# A fitted model's guesses for known or invented materials

ML-r²SCAN run on AsPO5 (#15) finished: CBM effective mass = 0.6 mₑ